Calculated results with some random noise added

monoclinic HfO2, nearest-neighbour pair of substitutional Sr on the Hf site and Si occupying one Hf site
functional: approximate HSE06
remark: the host may rearrange around Si_Hf–Sr_Hf(+1); a lower state of Si_Hf–Sr_Hf(+1) may be missing; the host may rearrange around Si_Hf–Sr_Hf(0)
E(+1/0) − E_VBM: 0.36 eV